Machine-learning estimates, not calculations

surrogate r2SCAN+rVV10 predicts that hexagonal Ta₃AlC₂(0001) on a palmierite-type Sr₃V₂O₈(0001) substrate (remark: this method failed a lab check: work of separation) has an interface separation energy of 0.9 J/m2.

surrogate r2SCAN+rVV10 predicts that Fm-3m Au(100) on Im-3 IrP3(100) (remark: this method failed a lab check: work of separation) has an interface separation energy of 1.8 J/m2.

surrogate r2SCAN+rVV10 predicts that bcc Na(100) on an orthorhombic PtGe(011) substrate has an interface separation energy of 1.5 J/m2.

surrogate r2SCAN+rVV10 gives Pm-3m Pd3Sn(100) on R-3m PtTe(0001) an interface separation energy of 2 J/m2.